Th3Pa9C8N4 in P4/mmm by ML-r2SCAN+rVV10 -> bulk modulus K 186 GPa
Au(001) on LaScO3(010) (orthorhombic perovskite structure) by ML-r2SCAN+rVV10 with HSE06 band edges -> Schottky barrier height for electrons 3.88 eV
amorphous Zr–P–B–Si–O (19.3 at.% Zr, 7.2 at.% P, 3.6 at.% B, 2.6 at.% Si and 67.3 at.% O) by ML-r2SCAN+rVV10 (remark: a learned potential made the glass) -> E_form -3.21 eV atom⁻¹
CdZr₆N₄ in Cmcm, #63 by ML-r²SCAN -> resistivity ρ at 300 K 63 μΩ-cm